Output of a DFT surrogate for materials that may not exist.

When the Li2 Se3 Sn2(20-1) surface (C2/m) is calculated with ML-r²SCAN+rVV10, the ionization energy is 4.1 eV. When the Gd2 Hf1 Mg1 O6(114) surface (P21/m) is calculated with ML-r2SCAN meta-GGA, the ionization energy is 6.1 eV. We ran ML-r²SCAN+rVV10 on the O6 Se2 Si1(111) surface (Pa-3) and found that its ionization energy is 7.5 eV. When the C20H14CdO10(011) surface (P-1) is calculated with ML-r²SCAN+rVV10, the ionization energy is 6.2 eV. When the ordered Ba0.5Ca0.5O(102) surface (P4/mmm) is calculated with ML-r2SCAN meta-GGA, the ionization energy is 3.3 eV. We ran ML-r²SCAN+rVV10 on the ordered ZnSe0.8S0.2(001) surface (I-4m2) and found that its ionization energy is 5.8 eV. When the Er1 Ni2 O5 Sc1(101) surface (Pbam) is calculated with ML-r²SCAN+U (remark: 4f levels left out), the ionization energy is 5.0 eV. When the Ni3 O8 V2(100) surface (P4332) is calculated with ML-r2SCAN meta-GGA, the ionization energy is 6.8 eV.